the Ca<sub>3</sub>Se<sub>4</sub> (01-111) surface (R-3m) was studied in ML-r2SCAN+rVV10, where its tensile surface stress averaged over directions equals 0.40 N/m.
the MgCu<sub>2</sub>Si<sub>2</sub> (103) surface (I4/mmm) was studied in ML-r2SCAN, where its tensile surface stress averaged over directions equals 0.55 N/m.
The (111) surface of URhGe (Pnma) was studied in ML-r2SCAN, where its tensile surface stress averaged over directions equals 1.31 N/m.
Within ML-r2SCAN, the SrZnSbF (101) surface (P4/nmm) is found to have a tensile surface stress averaged over directions of 0.21 N/m.
The (121) surface of Ca2SnO4 (Pbam) was studied in ML-r2SCAN, where its tensile surface stress averaged over directions equals 0.46 N/m.
the LiAu<sub>3</sub>Al<sub>5</sub> (01-18) surface (R3m) was studied in ML-r2SCAN, where its tensile surface stress averaged over directions equals 0.47 N/m.
Within ML-r2SCAN, the YRhRe (021) surface (Pm) is found to have a tensile surface stress averaged over directions of 2.16 N/m.
The (0001) surface of Mg2Ga2SeS4 (P-3m1) was studied in ML-r2SCAN+rVV10, where its tensile surface stress averaged over directions equals 0.14 N/m.
Within ML-r2SCAN, the ZrRhGe (210) surface (Pnma) is found to have a tensile surface stress averaged over directions of 1.96 N/m.
the ScRhPdSn (100) surface (F-43m) was studied in ML-r2SCAN, where its tensile surface stress averaged over directions equals 1.62 N/m.
Within ML-r2SCAN, the Bi<sub>3</sub>AlO<sub>6</sub> (310) surface (Cmc2<sub>1</sub>) is found to have a tensile surface stress averaged over directions of -0.02 N/m.
the MoV<sub>3</sub> (001) surface (C2/m) was studied in ML-r2SCAN, where its tensile surface stress averaged over directions equals 1.89 N/m.
Within ML-r2SCAN, the LaMg<sub>4</sub>Sn<sub>2</sub> (100) surface (P4<sub>2</sub>/mnm) is found to have a tensile surface stress averaged over directions of 0.54 N/m.
Within ML-r2SCAN, the MgIrSi (001) surface (Pnma) is found to have a tensile surface stress averaged over directions of 1.06 N/m.
The (001) surface of TiZrSi (Pnma) was studied in ML-r2SCAN, where its tensile surface stress averaged over directions equals 1.54 N/m.
A (01-13) slab of vanadium(IV) sulfide (VS<sub>2</sub>) (P-3m1) was studied in ML-r2SCAN+rVV10, where its tensile surface stress averaged over directions equals 0.38 N/m.
The (110) surface of Sr3ZnOAs2 (P4/mmm) was studied in ML-r2SCAN, where its tensile surface stress averaged over directions equals 0.36 N/m.
Within ML-r2SCAN, the LiHf<sub>6</sub>Zr<sub>5</sub>N<sub>3</sub> (112) surface (Pmm2) is found to have a tensile surface stress averaged over directions of 1.66 N/m.
The (100) surface of Sc5Ni4Pd (P4/mmm) was studied in ML-r2SCAN, where its tensile surface stress averaged over directions equals 1.05 N/m.
Within ML-r2SCAN, the (101) surface of Ba2GdTiMn2Cu2O10 (P4/mmm) is found to have a tensile surface stress averaged over directions of 1.30 N/m.
Within ML-r2SCAN, the Zr<sub>4</sub>AlMg<sub>2</sub> (10-13) surface (P-6m2) is found to have a tensile surface stress averaged over directions of 1.24 N/m.
Within ML-r2SCAN, the Np<sub>4</sub>Tm<sub>11</sub>Se<sub>22</sub> (001) surface (C2/m) is found to have a tensile surface stress averaged over directions of 0.59 N/m.
the Sc<sub>3</sub>GaO (110) surface (Pm-3m) was studied in ML-r2SCAN, where its tensile surface stress averaged over directions equals 1.56 N/m.
the Ga<sub>2</sub>SeS<sub>2</sub> (100) surface (I4<sub>1</sub>md) was studied in ML-r2SCAN, where its tensile surface stress averaged over directions equals -0.11 N/m.
Within ML-r2SCAN, the ScAuSb (10-11) surface (R-3c) is found to have a tensile surface stress averaged over directions of 0.87 N/m.
Within ML-r2SCAN, the CrMo<sub>2</sub>Al<sub>7</sub> (101) surface (P4/mnc) is found to have a tensile surface stress averaged over directions of 1.47 N/m.
Within ML-r2SCAN, the MoSiO<sub>5</sub> (10-1) surface (C2/c) is found to have a tensile surface stress averaged over directions of -1.06 N/m.
Within ML-r2SCAN+U, the Mn<sub>6</sub>AlVO<sub>16</sub> (102) surface (Fmmm) is found to have a tensile surface stress averaged over directions of 1.12 N/m.
The (11-2) face of iron(II) molybdate (#12) was studied in ML-r2SCAN+U, where its tensile surface stress averaged over directions equals 1.00 N/m.
Within ML-r2SCAN, the URuCu<sub>5</sub> (001) surface (P4/mmm) is found to have a tensile surface stress averaged over directions of 1.75 N/m.
Within ML-r2SCAN, the Ba<sub>2</sub>CuCl<sub>6</sub> (131) surface (Cmce) is found to have a tensile surface stress averaged over directions of 0.31 N/m.
Within ML-r2SCAN, the (20-1) surface of TiGe2O6 (C2/c) is found to have a tensile surface stress averaged over directions of -0.29 N/m.